Compound	Theory	Density [g/cm³]
Al13.1La11.6Si9.4Ti3.4O62.5 glass	an ML model of a learned potential	4.0
amorphous Sb19Si12Se46Te23	an ML model of a learned potential	4.6
silicon-arsenic-selenium glass (19 at.% Si, 36 at.% As and 45 at.% Se)	an ML model of a learned potential	3.6
silicon-antimony-tellurium-sulfur glass (32 at.% Si, 9 at.% Sb, 44 at.% Te and 15 at.% S)	an ML model of a learned potential	3.9
Y22.5Al14.6Ti2.4O60.5 glass	an ML model of a learned potential	4.3
germanium-arsenic-tellurium-selenium glass (17 at.% Ge, 41 at.% As, 12 at.% Te and 30 at.% Se)	an ML model of a learned potential	4.5
arsenic-tellurium glass (29 at.% As and 71 at.% Te)	an ML model of a learned potential	5.6
amorphous Si17Se73S10	an ML model of a learned potential	3.4
amorphous Si82Ta14Mg4 oxynitride with 18% N	an ML model of a learned potential	3.2
Si32.3Mg2.4O62N3.3 glass	an ML model of a learned potential	2.3
germanium-arsenic-tellurium-selenium glass (25 at.% Ge, 37 at.% As, 9 at.% Te and 29 at.% Se)	an ML model of a learned potential	4.6
silicon-arsenic-antimony-tellurium-selenium glass (23 at.% Si, 8 at.% As, 18 at.% Sb, 23 at.% Te and 28 at.% Se)	an ML model of a learned potential	4.3
amorphous Ge24Sb17Te53Se6	an ML model of a learned potential	5.6
antimony-tellurium-sulfur glass (52 at.% Sb, 32 at.% Te and 16 at.% S)	an ML model of a learned potential	5.7
amorphous Ga17Sb9Ge5S69	an ML model of a learned potential	3.1
Ta16.4Si16.4Al1.4O45.4N20.4 glass	an ML model of a learned potential	5.2